Calculated results with some random noise added

| Formula | Space group | Case | Theory | Result |
|---|---|---|---|---|
| ZnO | P63mc | mobile interstitial Li [+1], wurtzite | approximate HSE06 | migration energy (along [0 0 1]) 0.2 eV |
| SiGe | F-43m | Mg(i), q = +2, ordered zinc-blende | approximate r2SCAN | migration barrier (in all three dimensions) 1.18 eV |
| polar orthorhombic HfO2 | - | H atom at an interstitial site [-1] | approximate HSE06 | rate-limiting migration barrier (along [1 0 0]) 0.76 eV |
| TiO2 | I41/amd | migration of interstitial La, anatase, charge +3 | approximate r2SCAN | migration barrier (within the (0 0 1) plane) 1 eV |